Predictions of a model fitted to DFT for known or invented materials

According to ML-r²SCAN, Mg₃Co/amorphous HfO₂ (remark: a learned potential made the glass) has a rigid work of separation of 1.80 J/m2. According to ML-r²SCAN, As₂CuLuZn (Ibca) has a rigidity modulus of 40.1 GPa.